Surrogate-model predictions

InGaZnO4 [P2/m], vacancy of O next to interstitial vanadium (V, which isn't a vacancy), an ordered alloy / ML-HSE06 / complex binding energy (> 0 is attractive) for V_O^2+ + vanadium_i^2+ -> (V_O-vanadium_i)^4+ -0.79 eV